Rough figures, taken from calculations and perturbed at random

approximate HSE06 run on diamond cubic Si, Al_Si substitution paired with an extra, interstitial Cr atom finished: transition level above valence band (+1/0) = 0.62 eV
approximate HSE06 run on 4H-SiC (space group P63mc), nearest-neighbor pair of sulfur replacing a carbon atom and arsenic replacing a silicon atom finished: binding energy (positive if they attract) (As_Si(+1) + S_C(0) → As_Si–S_C(+1)) = 1.09 eV